crystal & space group & case & functional & remark & result \\
\hline
BiO(NO3) & Pcca & Bi on N's site & ML-r2SCAN with HSE06 band edges & further charges may be stable & transition level above valence band (0/-1) 2.8 eV \\
Th2Te3O11 & P21/c & - & ML-r²SCAN & - & static dielectric constant 20 \\
MnV$_2$Ge$_2$Te$_6$O$_{21}$ & P2$_1$2$_1$2$_1$ & - & ML-r2SCAN+U and HSE06 & - & electronic permittivity 4.0 \\
Ti$_3$RuIr$_2$Ga$_2$Al & Amm2 & - & ML-r²SCAN & - & shear modulus 89 GPa \\